Surrogate-model predictions

| Formula | Space group | System | Theory | Result |
|---|---|---|---|---|
| α-quartz O<sub>2</sub>Si | P3<sub>2</sub>21 | complex of the Na interstitial and a Sb-on-Si substitution | surrogate HSE06 | pairing energy (Sb<sub>Si</sub><sup>-1</sup> + Na<sub>i</sub><sup>-1</sup> ⇌ (Sb<sub>Si</sub>-Na<sub>i</sub>)<sup>-2</sup>, energy released on pairing) 1.06 eV |
| sapphire (Al<sub>2</sub>O<sub>3</sub>) | - | complex of the vanadium interstitial and a Si-on-Al substitution | ML-estimated HSE06 | pairing energy (Si<sub>Al</sub><sup>-1</sup> + vanadium<sub>i</sub><sup>-1</sup> ⇌ (Si<sub>Al</sub>-vanadium<sub>i</sub>)<sup>-2</sup>, energy released on pairing) 2.49 eV |